Sr2Li3B6Rh [P4/mmm] by ML-r2SCAN+rVV10 -> heat of formation -0.27 eV atom⁻¹
glassy Na₁₄.₆Zr₁₃Hf₁₃O₅₉.₃ by ML-r2SCAN+rVV10 (remark: a learned potential made the glass) -> dens. 6.06 g/cm³